A fitted model's guesses for real and hypothetical materials.

Task: estimate the ML-RPBE result for the (0001) surface of Zn3Te4 (space group R-3m).
Answer: N adsorption energy (RPBE) 1.9 eV

Task: estimate the ML-r²SCAN result for a (100)-oriented surface of K6MgBr6Cl2 (space group Fm-3m) (from the bulk band edges).
Answer: IP 6.2 eV

Task: estimate the ML-r2SCAN+rVV10 result for P42/nmc HfO2 (100) with a Fm-3m Li2Te (110) overlayer (remark: this method failed a lab check).
Answer: W_sep 1.0 J m⁻²

Task: estimate the ML-r²SCAN result for ZrRu2 on GaSb(110).
Answer: energy per unit interface area 0.4 J m⁻²

Task: estimate the ML-r²SCAN result for Al2O3-GeO2-ZrO2 glass (26.8 mol% GeO2 and 15.7 mol% ZrO2, balance Al2O3) (remark: a learned potential made the glass).
Answer: ε(0) 10

Q: What does ML-r²SCAN give for Cs2Ni2O (cesium nickel oxide) (space group R-3m)?
A: The E_f is -0.5 eV atom⁻¹.

Task: estimate the ML-r2SCAN+rVV10 result for P6/mmm YB2(10-11) on P63mc GaN(11-20) (remark: this method failed a lab check).
Answer: W_sep 2.3 J m⁻²

Task: estimate the ML-r²SCAN result for CaO-TiO2-SrO glass (21 mol% TiO2 and 18 mol% SrO, balance CaO) (remark: a learned potential made the glass).
Answer: ε(0) 15